{"compound": "MgZn4Si4Sb2As10", "space_group": "C2", "system": "at 300 K", "method": "ML-DFT (r2SCAN)", "lattice thermal conductivity κL [W/(m K)]": 6.2}
{"compound": "RaCuSb2O7", "space_group": "P-1, #2", "system": "at T = 300 K", "method": "ML-DFT (r2SCAN)", "lattice thermal conductivity κL [W/(m K)]": 3.7}
{"compound": "Re3Ag3Ge2N8", "space_group": "I-4m2, #119", "system": "at T = 300 K", "method": "ML-DFT (r2SCAN)", "lattice thermal conductivity κL [W/(m K)]": 8.4}
{"compound": "La15Ti3Cu5B2S35", "space_group": "P63", "system": "at 300 K", "method": "ML-DFT (r2SCAN)", "lattice thermal conductivity κL [W/(m K)]": 1.36}
{"compound": "RaNb2O6", "space_group": "Fd-3m", "system": "at 300 K", "method": "ML-DFT (r2SCAN)", "lattice thermal conductivity κL [W/(m K)]": 2.35}
{"compound": "ZnGe2O5", "space_group": "Cmce, #64", "system": "at T = 300 K", "method": "ML-DFT (r2SCAN)", "lattice thermal conductivity κL [W/(m K)]": 4.5}
{"compound": "Bi2Mn(SO4)2", "space_group": "P21/c", "system": "at 300 K", "method": "ML-r²SCAN+U", "lattice thermal conductivity κL [W/(m K)]": 1.09}
{"compound": "Rb2TiSi3O9", "space_group": "P63/m, #176", "system": "at T = 300 K", "method": "ML-DFT (r2SCAN)", "lattice thermal conductivity κL [W/(m K)]": 2.43}